# Output of a DFT surrogate for materials that may not exist

When Co7O (R-3) is calculated with ML-r2SCAN, the energy of formation is -0.1 eV/atom.
When SrSe2 (C2/c) is calculated with ML-r²SCAN+rVV10, the energy of formation is -1.5 eV/atom.
When GaRu2YC (Cmcm) is calculated with ML-r2SCAN, the energy of formation is -0.4 eV/atom.
We ran ML-r2SCAN on PtWCoCa (Pmmm) and found that its energy of formation is -0.1 eV/atom.